# A fitted model's guesses for possibly hypothetical materials (not first-principles results)

ML-r²SCAN run on Zr2WIr3 intermetallic (P6_3/mmc, hexagonal) finished: reflectance (450 nm) = 57.2 %
ML-r²SCAN run on YAu5 intermetallic (F-43m, cubic) finished: interband ε2 (1.5 eV) = 16.8
ML-r2SCAN+rVV10 run on P4/nmm HfSiS(001) on P63/mmc MoTe2(0001) finished: shortest distance across = 3.66 Å
ML-HSE run on Ra3Sb2O6 (P-1, triclinic) finished: electronic polarisability = 27.1 Å³ per formula unit